Calculated results with some random noise added

[approximate HSE06] alpha-quartz SiO2 (P3221), Mg on Si's site next to interstitial F (remark: Mg_Si–F_i(-1) can rearrange into a lower defect; Mg_Si–F_i can rearrange into a lower defect): Ec − ε(-/2-) = 4.66 eV